Machine-learning estimates, not calculations

Pm-3m Rb3AuO(110) on Fd-3m Si(110) by surrogate r2SCAN+rVV10 => interface separation energy 0.68 J/m^2
film of LaZn(100) (Pm-3m) on Ru2B3(10-11) (P6_3/mmc) by surrogate r2SCAN+rVV10 => interface separation energy 3.27 J/m^2